Machine-learning estimates, not calculations

Crystal	Theory	Remark	Result
chromium sulfide bromide (001) (Pmmn)/MgBe2N2(10-11) (P-3m1) interface	ML-r2SCAN+rVV10	-	work of interfacial separation 0.35 J/m^2
MoN-terminated molybdenum mononitride (11−20)/Cu3Au(111) interface	ML-r2SCAN+rVV10	this method has passed no lab check, and failed one on pairs that react	work of separation (WoS) 2.76 J/m^2